Please note that all values here are machine-learned estimates of the indicated method's results, not actual calculations or measurements. Some random noise has been added.

Turning to C on O's site next to Se on O's site in β-Ga2O3 (C2/m), the surrogate hybrid DFT (HSE06) binding energy (positive if they attract) (between neutral defects) amounts to about 0.6 eV.
Surrogate hybrid DFT (HSE06) predicts the binding energy (drop in energy from two distant neutral defects to one neutral pair) for an added Li atom on top of the layer and Y at a site normally held by Mo on neighbouring sites in single-layer MoS2 to be 2.3 eV.
If surrogate hybrid DFT (HSE06) is used for an Y_{Ge}-Re_{Ge} pair in diamond-cubic Ge, the resulting E_bind (positive means attraction) for neutral defects is about 2.2 eV.
Surrogate hybrid DFT (HSE06) predicts the binding energy (positive if they attract) (between neutral defects) for $\mathrm{As_{O}}$–$\mathrm{H_{O}}$ in wurtzite ZnO (No. 186) to be about 0.44 eV.
At the surrogate DFT (r2SCAN) level, the dopant segregation energy (positive if the dopant prefers the semiconductor interior to every interface site) for Ti on Si(110) with W at an interstitial site at the interface (remark: an idealized interface) is about -3.13 eV.
As for interstitial Sc next to interstitial Ta (Sc_{i}–Ta_{i}) in GaAs (gallium arsenide), the binding energy of the complex (> 0 is attractive) for neutral pair from neutral constituents with surrogate hybrid DFT (HSE06) comes out at about 1.0 eV.
The value we adopt for the surrogate DFT (r2SCAN) dopant segregation energy of the Ag interstitial at the interface of SiGe(001) with an overlayer of Pb (remark: an idealized interface) is -2.1 eV.
In surrogate DFT (r2SCAN), the work of separation after relaxation associated with Cu(111) on Zr-terminated ZrB2(0001) (aluminium diboride type) with an amount of Cl equivalent to 2/3 ML where the two meet (remark: not checked against measurements) is about 0.30 J/m².
